Surrogate-model predictions for possibly hypothetical materials.

Calculations on C₄NiPd₃Sr₄Zr₄ (Pccm, orthorhombic) with ML-r²SCAN yield a shear elastic modulus of 38.5 GPa.
With ML-r²SCAN, we obtain for Ba₂Ga₃SnZn₄ (P4̄m2, tetragonal) a shear elastic modulus of 28.9 GPa.
With ML-r²SCAN, we obtain for K3ZrGeAs3O9 (P3m1) a shear elastic modulus of 24.7 GPa.
With ML-r2SCAN+U, we obtain for Fe₂HfIrO₁₂Sr₄ (C2/m, monoclinic) a shear elastic modulus of 80 GPa.
With ML-r²SCAN, we obtain for Ga₂N₄ZnZr (Pc, monoclinic) a shear elastic modulus of 72 GPa.
Calculations on Ag4Y2Cu5FeO14 (Cmmm) with ML-r2SCAN+U yield a shear elastic modulus of 45.1 GPa.
With ML-r²SCAN, we obtain for In₃O₁₀Pt₂Zn₃ (P3̄1m, trigonal) a shear elastic modulus of 45.8 GPa.
Calculations on BaO₁₂W₄ (P6/mmm, hexagonal) with ML-r²SCAN yield a shear elastic modulus of 108 GPa.
With ML-r²SCAN, we obtain for Nb₄TaTi (C2/m, monoclinic) a shear elastic modulus of 30.5 GPa.
With ML-r²SCAN, we obtain for Mg₅O₇Zn₂ (Pmmn, orthorhombic) a shear elastic modulus of 113 GPa.
Calculations on Ba₄Mg₃Na₈O₃₂P₈Zn (P1̄, triclinic) with ML-r²SCAN yield a shear elastic modulus of 43.5 GPa.
With ML-r²SCAN, we obtain for Np₂SbSeSi₄Ti (Amm2, orthorhombic) a shear elastic modulus of 66 GPa.